{"formula": "amorphous Zr-Hf-O-N (cation ratio Zr:Hf = 57:43, N/(N+O) = 0.18)", "xc": "ML-r2SCAN with HSE06's shift", "remark": "a learned potential made the glass; this method failed a lab check", "estimated Tauc gap [eV]": 3.77}
{"formula": "triclinic DyMg₄Si₂SnOs₅", "sg": "#1", "xc": "ML-DFT-r2SCAN", "remark": "4f levels left out", "estimated band gap [eV]": 0.00}
{"formula": "CdHf2N3", "sg": "Pnma", "case": "(121) surface", "xc": "an ML model of the study of adsorption in HSE06+D4 (starting from r2SCAN's structures)", "adsorption energy of O by HSE06+D4 [eV]": -0.45}
{"formula": "orthorhombic KPb₂Se₃(105) slab", "sg": "#71", "xc": "ML-r2SCAN+rVV10", "surface energy [J/m2]": 0.34}
{"formula": "Sr5ZrTi4O15", "sg": "P4/mmm", "xc": "ML-DFT-r2SCAN", "remark": "without LO-TO splitting", "highest zone-center phonon frequency [cm-1]": 829}
{"formula": "hexagonal Lu₃NiGaS₇", "sg": "#173", "xc": "ML-DFT-HSE06", "estimated band gap [eV]": 2.75}
{"formula": "Sn7Pd", "sg": "I4/mmm", "case": "(001) surface", "xc": "ML-DFT-r2SCAN", "adsorption energy of S by r2SCAN [eV]": -0.26}
{"formula": "BaSn₀.₅Zr₀.₅O₃–BaSnO₃ heterointerface on a (001) KTaO₃ substrate", "xc": "an ML model of a dielectric-dependent hybrid+SOC", "remark": "this method failed a lab check", "hole barrier from the first layer into the second [eV]": 0.13}
{"formula": "monoclinic YAg₂SbSe₄", "sg": "#10", "xc": "ML-DFT-r2SCAN", "electronic permittivity": 15.0}
{"formula": "PdSi (011) deposited on hexagonal MoS₂ (0001)", "xc": "ML-r2SCAN+rVV10 with HSE06 band edges", "remark": "this method failed a lab check", "electron barrier [eV]": 0.47}
{"formula": "hexagonal MgGa₂FeGe₅", "sg": "#189", "xc": "ML-r2SCAN, quasi-harmonic to first order", "mean linear thermal expansion at 300 K by r2SCAN [10⁻⁶/K]": 15.8}
{"formula": "hexagonal La₃AgSiS₇", "sg": "#173", "case": "Zr_La center", "xc": "ML-DD-RSH-CAM", "remark": "further charges may be stable", "transition level above valence band (+1/0) [eV]": 2.32}
{"formula": "Ca3Rh5In", "sg": "P-3m1", "xc": "ML-DFT-r2SCAN", "estimated band gap [eV]": 0.00}
{"formula": "tetragonal Sr₃SnO₄", "sg": "#123", "xc": "ML-DFT-r2SCAN", "remark": "without LO-TO splitting", "highest zone-center phonon frequency [cm-1]": 456}
{"formula": "tetragonal TiGeO₄", "sg": "#109", "case": "Al_Ti center", "xc": "ML-r2SCAN with HSE06 band edges", "remark": "further charges may be stable", "transition level above valence band (0/-1) [eV]": 0.51}
{"formula": "a-HfO₂ with a Ti₃Be overlayer", "xc": "ML-DFT-r2SCAN", "remark": "a learned potential made the glass; this method failed a lab check", "effective work function [eV]": 3.58}